Machine-learning estimates for real and hypothetical materials.

With ML-HSE06, we obtain for a-Mg0.31Sr0.29Si0.22Sc0.18O1.31 (remark: a learned potential made the glass) a predicted bandgap energy with band tails included of 5.04 eV.
Calculations on a-S0.71Sb0.29 with ML-HSE06 (remark: a learned potential made the glass) yield a predicted E_gap (excl. tail states) of 1.93 eV.
Calculations on amorphous Mg55Si34Al11 oxide with ML-HSE06 (remark: a learned potential made the glass) yield a predicted bandgap energy with band tails included of 5.19 eV.
Calculations on a-Te0.88As0.07Al0.05 with ML-HSE06 (remark: a learned potential made the glass) yield a predicted E_gap (excl. tail states) of 1.18 eV.
With ML-HSE06, we obtain for a-Si0.54La0.25Y0.13Ta0.08O1.85 (remark: a learned potential made the glass) a predicted bandgap energy with band tails included of 5.62 eV.
With ML-r2SCAN, we obtain for amorphous Al63Si37 oxynitride with 18% N (remark: a learned potential made the glass) a predicted bandgap energy with band tails included of 3.57 eV.
With ML-HSE06, we obtain for a-Te0.75Ga0.21Si0.04 (remark: a learned potential made the glass) a predicted E_gap (excl. tail states) of 1.35 eV.
Calculations on a-Ta0.4Al0.32La0.28O1.9 with ML-HSE06 (remark: a learned potential made the glass) yield a predicted bandgap energy with band tails included of 5.15 eV.
Calculations on a-S0.68As0.21Ge0.11 with ML-HSE06 (remark: a learned potential made the glass) yield a predicted E_gap (excl. tail states) of 2.97 eV.
With ML-r2SCAN, we obtain for a-Ga0.76Sr0.2Ti0.04Ox (remark: a learned potential made the glass) a predicted bandgap energy with band tails included of 3.33 eV.
Calculations on amorphous Si58Sc34Al8 oxynitride with 24% N with ML-HSE06 (remark: a learned potential made the glass) yield a predicted bandgap energy with band tails included of 4.39 eV.
With ML-r2SCAN, we obtain for amorphous Si85Mg9Ti6 oxide (remark: a learned potential made the glass) a predicted bandgap energy with band tails included of 3.37 eV.
With ML-HSE06, we obtain for amorphous silicon tantalum oxynitride (Si0.67Ta0.33O1.521N0.429) (remark: a learned potential made the glass) a predicted bandgap energy with band tails included of 3.52 eV.
Calculations on amorphous silicon lanthanum titanium oxynitride (Si0.48La0.34Ti0.18O0.934N0.597) with ML-HSE06 (remark: a learned potential made the glass) yield a predicted bandgap energy with band tails included of 3.44 eV.
Calculations on amorphous Sb22S63Te15 with ML-r2SCAN+D3 (remark: a learned potential made the glass) yield a predicted E_gap (excl. tail states) of 1.18 eV.
With ML-r2SCAN+D3, we obtain for amorphous As25Sb15S44Te16 (remark: a learned potential made the glass) a predicted E_gap (excl. tail states) of 1.52 eV.